Machine-learning estimates (not first-principles results).

ML-r2SCAN run on Nb₈Bi₆Mo₂Pd₆O₄₁ in No. 2, (001) slab, from the bulk band edges finished: ionization energy = 5.57 eV
ML-r2SCAN run on Li3Ni2Al4 in P-3m1, (10-10) surface finished: work function = 3.10 eV
ML-r2SCAN run on CaMg3Sn2 in C2/m finished: estimated band gap = 0.00 eV
ML-r2SCAN run on Sc₁₂Cr₁₀Ga₂GeC₁₅ in No. 140 finished: estimated band gap = 0.00 eV
ML-r2SCAN on a learned potential's paths run on radium calcium tungsten oxide (RaCa₇W₈O₃₂) in No. 1, migration of the tungsten vacancy, ion charge: 2, path: the easiest finished: migration barrier = 2.17 eV
ML-r2SCAN+rVV10 with HSE06 band edges run on orthorhombic La₃TaO₇ (100) on a cubic TbN (100) substrate (remark: 4f levels left out) finished: valence offset (film less substrate) = -2.14 eV
ML-r2SCAN run on MgGdCoO₂(BO₃) in No. 100 finished: electron effective mass = 6.8 electron masses
ML-r2SCAN+rVV10 with HSE06 band edges run on In₄AsP₃ in No. 215, Ge_{P} defect (remark: further charges may be stable) finished: transition level above valence band (0/-1) = 0.13 eV